Within ML-r²SCAN, Sr3Rh4Si4 (Immm) is found to have a bulk modulus of 100 GPa.
La3FeAu3Sn2 (P-62m) was studied in ML-r²SCAN, where its bulk modulus equals 77 GPa.
Nb on Mo's site in BaMo4O8(PO4)2 (I-42m) (in the growth that favours it most) was studied in ML-r2SCAN with HSE06 band edges (remark: further charges may be stable), where its formation energy with Fermi level in mid gap equals 1.50 eV.
Within ML-HSE06 + SOC, the Al0.4375In0.5625As/GaSb heterojunction (substrate: InP(001)) (remark: this method failed a lab check) is found to have a hole barrier from the first layer into the second of -1.09 eV.
Within an ML model of a dielectric-dependent hybrid + SOC, β-Al0.25In0.5Ga1.25O3/β-Al0.25Ga1.75O3 on β-Al0.5Ga1.5O3(001) (remark: this method failed a lab check) is found to have an electron barrier from the first layer into the second of 0.45 eV.
the MgSe0.5625S0.4375/MgS0.5Se0.375Te0.125 heterojunction (substrate: GaAs(001)) was studied in ML-HSE06 + SOC (remark: this method failed a lab check), where its hole barrier from the first layer into the second equals -0.65 eV.
a crystalline NbRu electrode on Al2O3, with 2 O/nm² at the interface was studied in ML-r²SCAN (remark: a learned potential made the glass), where its unrelaxed work of separation equals 2.72 J/m².
Within ML-r2SCAN+rVV10, PmSeBr (P21/c) is found to have a mean lattice thermal conductivity with one isotope of each element at 300 K by the Boltzmann equation in r2SCAN of 1.47 W/(m K).
Within ML-r²SCAN, the YFeGe2O7(111) surface (P2_1/c) (from the bulk band edges) is found to have an ionization potential of 7.24 eV.
Within ML-r²SCAN, Sb2OS2 (Cmc2_1) is found to have a hole mass of 0.52 m_e.
B17Fe55Ni19Si9 metallic glass was studied in ML-r²SCAN (remark: a learned potential made the glass; the modulus is about 15% above a fully relaxed glass's), where its Young's modulus equals 163 GPa.
HfZn (Pm-3m) was studied in ML-r²SCAN, where its resistivity at 300 K equals 22.2 μΩ cm.